According to an ML model of the study of adsorption in HSE06 (starting from r2SCAN+rVV10's structures), the Hf22N32Sn3Zr6(110) surface (space group No. 25) has an adsorption energy of O by HSE06 of -1.10 eV.
At the ML-r2SCAN meta-GGA level, Co4Cu6Na3Si6Ti10 (space group No. 2) shows an energy of formation of -0.39 eV per atom.
At the ML-r2SCAN meta-GGA level, Ga3La3Mn (space group No. 12) shows a bulk modulus of 52 GPa.
At the ML-r2SCAN+rVV10 level, AsCrO22Rb5Sn2Ti8 (space group No. 2) shows an energy of formation of -2.74 eV per atom.
At the ML-r2SCAN meta-GGA level, ordered Sr0.5Ca0.5TiO3 (space group No. 2) (remark: without LO-TO splitting) shows a top optical phonon of 826 cm⁻¹.
According to ML-r2SCAN meta-GGA, Sr2HfIrO6 (space group Fm-3m) has an energy of formation of -2.72 eV per atom.
At the ML-HSE06 hybrid DFT level, MnO12V4 (space group No. 60) shows a predicted band gap of 3.04 eV.
According to ML-HSE06 + SOC, the GaSb0.5As0.5–AlSb heterointerface on GaSb(001) (remark: this method failed a lab check) has an electron barrier from the first layer into the second of 0.90 eV.
At the ML-r2SCAN+D3 level, glassy Te-Ge-Sb (36 at.% Ge and 9 at.% Sb, balance Te) (remark: a learned potential made the glass) shows a predicted gap without tail states of 0.94 eV.
According to ML-HSE06 hybrid DFT, the Al3C3Sc(011) surface (space group No. 2) (from the bulk band edges) has an ionization potential of 4.04 eV.
At the ML-r2SCAN with HSE06 band edges level, C on Sb's site in RuSb2 (space group Pnnm) (in the growth that favours it most) (remark: further charges may be stable) shows a formation energy with Fermi level in mid gap of 3.98 eV.
According to ML-r2SCAN meta-GGA, DyCd3 (space group Cmcm) has a plasma frequency of 4.59 eV.